Estimates for ideal, clean interfaces

TeO2(101) (paratellurite structure)–Pt3Sn(111) interface | estimated r2SCAN+rVV10 (remark: this method failed a lab check: a work of adhesion's change between two substrates) | separation work 0.8 J/m2
F-43m CdSe(110) on F-43m TiNiSn(110) | estimated r2SCAN+rVV10 | ideal work of separation (W_sep) 2 J/m2
MgB-terminated MgB2(10−14) (aluminium diboride structure)–Ba(110) interface | estimated r2SCAN+rVV10 (remark: this method has passed no lab check, and failed one on pairs that react) | separation work 1.6 J/m2
Ta5Si3(101) on a Ta5Ge3(110) substrate | estimated r2SCAN+rVV10 | ideal work of separation (W_sep) 4.9 J/m2
Ag5SbS4(010) on a Sr2NBr(10-14) substrate | estimated r2SCAN+rVV10 | ideal work of separation (W_sep) 0.5 J/m2
β-Co(110) on a PtGe2(101) substrate | estimated r2SCAN+rVV10 | ideal work of separation (W_sep) 3 J/m2
Ti3AlC(110) on an Ir(100) substrate | estimated r2SCAN+rVV10 | ideal work of separation (W_sep) 6.2 J/m2
Y2GeO5(10-1) on a PbTe(100) substrate | estimated r2SCAN+rVV10 | ideal work of separation (W_sep) 0.8 J/m2